Rough figures, taken from calculations and perturbed at random.

Property: energy of segregation from the bulk; system: wide sample 9 of the a-Ti0.50(Si,Ge)0.50/Si0.5Ge0.5 contact stack with B in place of Si in the film (site 4, coordination shell of 3 Ti, 1 Ge and 2 Si); approximate HSE06 with spin–orbit coupling value: -0.41 eV.
We report the approximate HSE06 with spin–orbit coupling energy of segregation from the bulk for P for Si in plane 3 (site 4, with 4 Si as neighbours) at a contact of amorphous Ti0.50Si0.50 on Si, sample 26 as -0.7 eV.
Note that the approximate r2SCAN (VASP, relaxed) energy of segregation from the bulk for the Ge/amorphous Ti0.50Ge0.50 interface (sample 1) with Se in place of Ge at site 3 of layer 1 (neighboring atoms: 2 Ti and 3 Ge) is about -1.60 eV.
Here the energy of segregation from the bulk for arsenic replacing silicon at site 1 (surrounded by 2 Ge and 2 Si) in atomic layer 3 of sample 1 of an amorphous Ti0.50(Si,Ge)0.50 contact on Si0.5Ge0.5 is given by approximate HSE06 with spin–orbit coupling as about -0.5 eV.
The energy of segregation from the bulk that approximate r2SCAN (Ansatz, unrelaxed) assigns to the B dopant in a void of the amorphous Ti0.50(Si,Ge)0.50 contact layer on Si0.5Ge0.5 (sample 12, site 2, no neighboring atoms) is 2.1 eV.
For the energy of segregation from the bulk of As replacing Ge at site 5 of an amorphous Ti0.33(Si,Ge)0.67 film in contact with Si0.5Ge0.5 (sample 4, coordination: 3 Ti, 2 Ge, 1 Si), approximate r2SCAN (VASP, relaxed) yields -1.26 eV.
Q: What is the approximate r2SCAN (VASP, unrelaxed, k points: 4) energy of segregation from the bulk for selenium replacing silicon at site 2 (surrounded by 2 Ge and 2 Si) in atomic layer 4 of sample 13 of an amorphous Ti0.50(Si,Ge)0.50 contact on Si0.5Ge0.5? A: -0.9 eV.
With the approximate HSE06 (VASP, unrelaxed) functional, the energy of segregation from the bulk for wide sample 4 of the Si/amorphous Ti0.50Si0.50 junction with Si replaced by Sn at site 22 of the film (coordination shell of 8 Ti and 2 Si) works out to about 0.32 eV.
We report the approximate HSE06 (Ansatz, unrelaxed, k points: 2) energy of segregation from the bulk for sample 3 of the contact of amorphous Ni0.50Si0.50 on silicon with Si replaced by P at plane 2, site 1 (4 Si neighbours) as about -1.11 eV.
Note that the approximate r2SCAN (Ansatz, unrelaxed, k points: 4) energy of segregation from the bulk for sample 10 of the contact of amorphous Ti0.50Si0.50 on silicon with Si replaced by B at plane 2, site 2 (4 Si neighbours) is about -0.6 eV.
Note that the approximate r2SCAN (Ansatz, on VASP's structure, force limit: 0.01) energy of segregation from the bulk for P for Si in the film (site 2, with 2 Ti and 4 Si as neighbours) at a contact of amorphous Ti0.50Si0.50 on Si, sample 8 is about -0.4 eV.
Within approximate r2SCAN (Ansatz, unrelaxed), the energy of segregation from the bulk for As for Si in plane 5 (site 1, with 1 Ge and 3 Si as neighbours) at a contact of amorphous Ti0.33(Si,Ge)0.67 on Si0.5Ge0.5, sample 4 comes to about -0.43 eV.
In this work, the energy of segregation from the bulk for B for Si in plane 2 (site 4, with 3 Ti and 3 Si as neighbours) at a contact of amorphous Ti0.50Si0.50 on Si, sample 14 at the approximate r2SCAN (VASP, relaxed) level is -0.39 eV.
Question: For a substitutional phosphorus dopant at the a-Ti0.50(Si,Ge)0.50-on-Si0.5Ge0.5 contact (wide sample 10, atomic layer 3, Si site 1, neighbouring atoms: 1 Ge and 3 Si), what is the energy of segregation from the bulk in approximate HSE06 (VASP, unrelaxed)? Answer: about -0.8 eV.
